{"compound": "Ca3AsICl2", "space_group": "#123", "method": "ML-r2SCAN+rVV10", "mean electron effective mass [electron masses]": 0.53}
{"compound": "cubic sodium bromide (100)/monoclinic alumina(100) heterojunction", "method": "ML-r2SCAN+rVV10 with HSE06 band edges", "valence offset (film less substrate) [eV]": 1.03}
{"compound": "Fm-3m TiN(100) on F-43m YNiBi(110)", "method": "ML-r2SCAN+rVV10 with HSE06 band edges", "remark": "this method failed a lab check", "electron barrier [eV]": 0.26}
{"compound": "PtRh4V5", "space_group": "#71", "method": "ML-r2SCAN meta-GGA", "bulk modulus [GPa]": 231}
{"compound": "SiZrTiHfOx glass (Si:Zr:Ti:Hf = 40:35:18:7)", "method": "ML-r2SCAN with HSE06's shift", "remark": "a learned potential made the glass; this method failed a lab check", "predicted Tauc gap [eV]": 4.55}
{"compound": "Ag3Ga13Sc6Y12", "space_group": "#38", "method": "ML-r2SCAN meta-GGA", "plasma frequency [eV]": 1.77}
{"compound": "Hf3Sn/a-SiO2 interface", "method": "ML-r2SCAN meta-GGA", "remark": "a learned potential made the glass; this method failed a lab check", "effective work function [eV]": 4.04}
{"compound": "iridium(111) in contact with Mg-terminated magnesium diboride (0001)", "method": "ML-r2SCAN+rVV10", "remark": "this method failed a lab check", "work of separation [J/m²]": 4.18}
{"compound": "K2WO4 (potassium tungstate)", "space_group": "#15", "system": "(110) slab", "method": "ML-r2SCAN meta-GGA", "surface energy [J/m²]": 0.27}
{"compound": "C4H6Br4N2Te", "space_group": "P-1", "method": "ML-r2SCAN+rVV10", "mean electron effective mass [electron masses]": 2.41}
{"compound": "film of cubic tantalum nitride (100) on tetragonal magnesium fluoride (110)", "method": "ML-r2SCAN+rVV10 with HSE06 band edges", "remark": "this method failed a lab check", "electron barrier [eV]": 1.86}
{"compound": "Be2HgSe3(010) surface", "space_group": "#43", "method": "ML-r2SCAN+rVV10", "ionization potential [eV]": 6.03}